Within ML-r2SCAN+rVV10 with HSE06 band edges, F-43m ZnS(110) on Fm-3m Cs2SnCl6(111) is found to have a hole barrier from the film into the substrate of 1.82 eV. Within ML-r2SCAN+rVV10 with HSE06 band edges, hexagonal GaN(11-20) with a SrMg2As2(0001) overlayer is found to have a hole barrier from the film into the substrate of 1.03 eV. Pmc21 ScAlN2(010) [wurtzite (10-10)] on P2/c ScNbO4(010) was studied in ML-r2SCAN+rVV10 with HSE06 band edges, where its hole barrier from the film into the substrate equals 2.37 eV. tetragonal HfO2(001) with a SrIn2O4(001) overlayer was studied in ML-r2SCAN+rVV10 with HSE06 band edges, where its hole barrier from the film into the substrate equals 0.54 eV. CdP2(100) with an InTaO4(110) overlayer was studied in ML-r2SCAN+rVV10 with HSE06 band edges, where its hole barrier from the film into the substrate equals -2.88 eV. Ca4Sb2O(001) with a SiC2N4(110) overlayer, fit 2 was studied in ML-r2SCAN+rVV10 with HSE06 band edges, where its hole barrier from the film into the substrate equals -3.13 eV. ThO2(111) with a Ba2PbO4(001) overlayer was studied in ML-r2SCAN+rVV10 with HSE06 band edges, where its hole barrier from the film into the substrate equals 0.25 eV. YVO4(110) with a cubic C(100) overlayer was studied in ML-r2SCAN+rVV10 with HSE06 band edges, where its hole barrier from the film into the substrate equals 2.77 eV. Fm-3m RbCl(100) on P-4m2 AlInAs2(100) [zincblende (110)] was studied in ML-r2SCAN+rVV10 with HSE06 band edges, where its hole barrier from the film into the substrate equals -3.35 eV. Within ML-r2SCAN+rVV10 with HSE06 band edges, As2Te3(001) with a Ca3GeO(121) overlayer is found to have a hole barrier from the film into the substrate of 0.82 eV. Within ML-r2SCAN+rVV10 with HSE06 band edges, trigonal SiO2(01-11) with a trigonal La2O3(0001) overlayer is found to have a hole barrier from the film into the substrate of 1.76 eV. Within ML-r2SCAN+rVV10 with HSE06 band edges, ZrSiO4(100) with a BaCu2O2(001) overlayer is found to have a hole barrier from the film into the substrate of 2.90 eV. Pc Ag2ZnSiO4(010) on Fm-3m PbS(111) was studied in ML-r2SCAN+rVV10 with HSE06 band edges, where its hole barrier from the film into the substrate equals -1.87 eV. Within ML-r2SCAN+rVV10 with HSE06 band edges, K2SO4(100) with a CaO(100) overlayer is found to have a hole barrier from the film into the substrate of 2.22 eV. Sr2TiO4(001) with a monoclinic HfZrO4(001) [ferroelectric hafnia (100)] overlayer was studied in ML-r2SCAN+rVV10 with HSE06 band edges, where its hole barrier from the film into the substrate equals -0.55 eV. CsS(101) with a KO(111) overlayer was studied in ML-r2SCAN+rVV10 with HSE06 band edges, where its hole barrier from the film into the substrate equals 0.22 eV. GeSb2Te4(0001) with an AlInN2(010) [wurtzite (10-10)] overlayer was studied in ML-r2SCAN+rVV10 with HSE06 band edges, where its hole barrier from the film into the substrate equals -1.33 eV. Within ML-r2SCAN+rVV10 with HSE06 band edges, BP(100) with a La4O4Se3(110) overlayer is found to have a hole barrier from the film into the substrate of -0.76 eV. R-3 CaSnF6(01-12) on Fm-3m Rb2S(110) was studied in ML-r2SCAN+rVV10 with HSE06 band edges, where its hole barrier from the film into the substrate equals -6.03 eV. Within ML-r2SCAN+rVV10 with HSE06 band edges, Cm AlGa3N4(010) [wurtzite (11-20)] on I41/amd ScPO4(110) is found to have a hole barrier from the film into the substrate of 2.62 eV. Within ML-r2SCAN+rVV10 with HSE06 band edges, BaAl2O4(0001) with a SrMoO4(101) overlayer is found to have a hole barrier from the film into the substrate of -0.76 eV. R-3 ZnPdF6(01-12) on P21/m ZrS3(001) was studied in ML-r2SCAN+rVV10 with HSE06 band edges, where its hole barrier from the film into the substrate equals -3.17 eV. Within ML-r2SCAN+rVV10 with HSE06 band edges, TiO2(100) (P42/mnm) with a Ge3N4(10-10) overlayer is found to have a hole barrier from the film into the substrate of 1.38 eV. Within ML-r2SCAN+rVV10 with HSE06 band edges, Ba4As2O(001) with a Na3AgO2(001) overlayer is found to have a hole barrier from the film into the substrate of -1.32 eV.